Estimates, from a fitted model

# ML-estimated energy gap [eV]; ML-estimated modulus of compression [gigapascals]
GaO<sub>0.79</sub>N<sub>0.21</sub>, 3.54 122
BaAl<sub>2</sub>Ge<sub>1.95</sub>Hf<sub>0.05</sub>O<sub>8</sub>, 5.75 75
Li2In2Ge0.06Si0.94Se6, 2.57 31.6
Cs<sub>3</sub>Bi<sub>0.04</sub>Sb<sub>1.96</sub>Br<sub>9</sub>, 2.50 13.1
HgAl<sub>4</sub>P<sub>4</sub>Se, 2.00 78
Tb<sub>0.8</sub>Ho<sub>0.2</sub>In<sub>3</sub>S<sub>6</sub>, 1.26 73
CrW2O4, 0.96 193
Zn<sub>3</sub>AgB<sub>6</sub>PS<sub>15</sub>, 2.70 34.7